Estimated by a model fitted to DFT

| Crystal | System | Functional | Remark | ε(1-/2-) − E_v [eV] |
|---|---|---|---|---|
| B4 ZnO | nitrogen incorporated on the oxygen sublattice next to phosphorus incorporated on the oxygen sublattice (NO–PO) | ML-predicted HSE06 | shallow levels aren't counted | 2.27 |
| cuprite Cu₂O | carbon incorporated on the oxygen sublattice next to nitrogen incorporated on the oxygen sublattice (CO–NO) | ML-predicted HSE06 | shallow levels aren't counted | 1.57 |